Estimates, from a fitted model

ML-estimated formation enthalpy [eV/atom]
PrOF: -4.16
Cu₁.₈Tm₀.₅Te₀.₅: -0.46
Ba₄Cr₆Si₃Br₆O₁₃: -2.53
Pr₀.₂Li₁.₈Ga: -0.30
Ba₃Os₂O₇: -2.21
Ba28Al11: -0.12
PdPtS2: -0.41
CrPd₃Cl₉: -0.88
Dy₇Cu₈Ge₈C₁₂: -0.23
Ti₂Sn₅: -0.31
Cd₀.₆₈Mg₀.₃₂CO₃: -1.79
CdFe: 0.15
GeCo₂V: -0.32
CdCs4Br6: -1.86
TcSn3Br10: -0.73
CdTe3: -0.19
Na₄SrCl₆: -2.32
PrTaO4: -3.52
Rb₄ZrC₄O₁₀: -2.07
SeF4: -1.68
Mg₀.₁₃Cr₂.₈₇O₄ (Fd3̄m): -2.39
Cs2Pb(HO)6: -1.24
K₃FeF₆: -2.91
Mg₂IrGe: -0.53
CdHCl: -0.62
Ca₂MgMoO₆: -2.89
Cs₉Pr₂Cd₃Cl₂₁: -2.19
NH₄In(SO₄)₂: -1.26
BCo2Cr: -0.22
ZnPd₂Cl₆: -0.89
K₂AsF₆: -2.64
strontium arsenide (Sr₃As₂): -1.24